Estimates from a network trained on simulations for real and hypothetical materials:

When a-HfO2 with a largely disordered Zn3Ru metal gate, with 4.5 interfacial O atoms per nm² is calculated with ML-r2SCAN meta-GGA (remark: a learned potential made the glass), the unrelaxed interfacial separation energy per unit area is 2.90 J m-2.
When a-HfO2 with a crystalline Cr3Ag metal gate is calculated with ML-r2SCAN meta-GGA (remark: a learned potential made the glass), the unrelaxed interfacial separation energy per unit area is 2.22 J m-2.
We ran ML-r2SCAN meta-GGA on a-Al2O3 with a crystalline HfMoC2 metal gate (remark: a learned potential made the glass) and found that its unrelaxed interfacial separation energy per unit area is 1.42 J m-2.
We ran ML-r2SCAN meta-GGA on a-ZrO2 with a crystalline ZrTiC2 metal gate (remark: a learned potential made the glass) and found that its unrelaxed interfacial separation energy per unit area is 2.00 J m-2.